# Surrogate-model predictions (not first-principles results)

[ML-r2SCAN+rVV10] orthorhombic TiCuCsSeS2 [#36]: phonon contribution to the Helmholtz free energy (T = 600 K) = -165 meV/atom